Estimated by a model fitted to DFT

| formula | space group | case | method | remark | result |
|---|---|---|---|---|---|
| zinc-blende GaAs | F-43m | Mg at a site normally held by Ga and Sc at a site normally held by Ga on neighbouring sites | estimated HSE06 | - | binding energy (positive if they attract) (Fermi level at mid-gap) 0 eV |
| rock-salt MgO | - | complex of a single Te atom replacing O and a single Hf atom replacing Mg at nearest-neighbour separation | surrogate HSE06 | shallow levels aren't counted | +1/0 thermodynamic level (from VBM) 5.53 eV |
| 2H-WS2 | P63/mmc | first-neighbour pair formed by Zr substituting for W and one Sn atom in place of a host W atom | ML-HSE06 | - | binding energy of the neutral pair 0.12 eV |
| β-SiC | - | Ti_Si-N_i pair | surrogate HSE06 | - | complex binding energy, Ti_Si(0) + N_i(+1) → Ti_Si–N_i(+1) 0.68 eV |
| orthorhombic Si2N2O | - | single As atom replacing N immediately neighbouring a single Al atom replacing Si | surrogate HSE06 | shallow levels aren't counted | +3/+1 transition level relative to the CBM (downward) 6.1 eV |
| rutile TiO2 | - | substitutional F on the O site adjacent to Sb substituting for Ti | ML-predicted HSE06 | - | binding energy (positive if they attract) (F_O(0) + Sb_Ti(0) + e⁻ → F_O–Sb_Ti(-1)) 0.14 eV |
| wurtzite GaN | - | single Cd atom replacing Ga and the Na interstitial side by side | estimated HSE06 | - | binding energy (positive if they attract) (Cd_Ga(0) + Na_i(+1) → Cd_Ga–Na_i(+1)) 0.21 eV |
| 2H-MoS2 | - | extra Mn atom between lattice sites and an extra O atom between lattice sites side by side | ML-HSE06 | - | binding energy (attraction positive) for Mn_i(+1) + O_i(0) → Mn_i–O_i(+1) 0.31 eV |